Estimates for ideal, clean interfaces

When NiF₂(101) [P4₂/mnm] covered by Ta(100) [Im3̄m] is calculated with ML-estimated r2SCAN+rVV10 (remark: this method failed a lab check: work of separation), the interface separation energy is 1.63 J/m^2. When La(0001) [P6₃/mmc] covered by ErMg(100) [Pm3̄m] is calculated with ML-estimated r2SCAN+rVV10, the interface separation energy is 1.94 J/m^2. We ran ML-estimated r2SCAN+rVV10 on TiSe(101̄0) [P6₃/mmc] covered by Ta₃Al₂C(110) [P4₁32] and found that its interface separation energy is 2.59 J/m^2. When Ir(110) [Fm3̄m] covered by HfN(100) [Fm3̄m] is calculated with ML-estimated r2SCAN+rVV10, the interface separation energy is 3.95 J/m^2.